Every entry in this file is a machine-learned estimate of what the listed functional would return, not a calculated or measured result. Some random noise has been added.

For reference, the estimated HSE06 defect binding energy (pair and separate parts all uncharged, positive means bound) for the nearest-neighbour configuration of an extra Hf atom between lattice sites and a single S interstitial in monoclinic HfO2 is 5.1 eV.
With estimated HSE06, the defect-defect binding energy for Ti occupying one Sn site and the Pt_i defect side by side in litharge-type SnO (remark: all defects neutral) is 1.65 eV.
In estimated HSE06, the defect binding energy (pair and separate parts all uncharged, positive means bound) associated with the first-neighbour pair formed by a vacant Sc site and Re occupying one Sc site in Sc2O3 (Ia-3) is about 3.1 eV.
We consider interstitial Ta and a single vanadium interstitial in adjacent positions in the β-Si3N4 lattice, for which the estimated HSE06 neutral-pair binding energy is 1.6 eV.
System: a pair of adjacent defects in monolayer MoS2 comprising one Si atom in place of a host Mo atom and a single Ru atom replacing Mo (remark: all defects neutral); functional: estimated HSE06; binding energy: 0.7 eV.
Result for one Na atom in an interstitial position and an interstitial Cl atom side by side in SnO (remark: all defects neutral), estimated HSE06 level, defect-defect binding energy: 0.5 eV.
Estimated neutral complex binding energy for the nearest-neighbour configuration of one Re atom in place of a host Zn atom and Si on the Zn sublattice in ZnO (estimated HSE06): 0.1 eV.
The estimated HSE06 data give the defect-defect binding energy for the P-on-O substitution and the Pd-on-Ti substitution in adjacent positions in the SrTiO3 (I4/mcm) lattice (remark: all defects neutral) as 1.73 eV.
For a system consisting of a pair of adjacent defects in ZnSe comprising one S atom in place of a host Se atom and an extra Pd atom between lattice sites (remark: all defects neutral), the estimated HSE06 pair binding energy is 0.7 eV.
Evaluating the defect-defect binding energy for the 1NN complex of Si substituting for O with N on the O sublattice in monoclinic HfO2 (remark: all defects neutral) with estimated HSE06 gives 1.3 eV.
Estimated HSE06 | Al2O3 (R-3c) containing one Nb atom in an interstitial position and Cr at a site normally held by Al as nearest neighbours | complex binding energy (sum of the two neutral formation energies minus that of the neutral pair) | 3.91 eV
Method: estimated HSE06; property: association energy (energy released on pairing, with all species neutral); structure: LaAlO3 (R-3c) containing the Cu-on-La substitution and C on the Al sublattice as nearest neighbours; value: 4.7 eV.
For the 1NN complex of the Ba_Cd substitutional defect with the O_Te substitutional defect in zinc-blende CdTe, the pairing energy (isolated neutral defects minus neutral pair, positive if bound) at the estimated HSE06 level of theory is 1.07 eV.
